Machine-learning estimates, not calculations

Crystal & Space group & System & Theory & Binding energy of the complex for neutral defects (positive if bound) [eV] \\
\hline
C & Fd-3m & Ag on C's site next to interstitial C & surrogate hybrid DFT (HSE06) & 5.13 \\